| Crystal | Symmetry | Case | Functional | Result |
|---|---|---|---|---|
| CuPd(110) on Si3N4(0001) (β-silicon nitride structure) | - | - | ML-r2SCAN+rVV10 with HSE06 band edges | electron barrier 4.03 eV |
| C5H4NO3PSn | P21/c | (110) surface | ML-r2SCAN+rVV10 | surface energy 0.22 J/m² |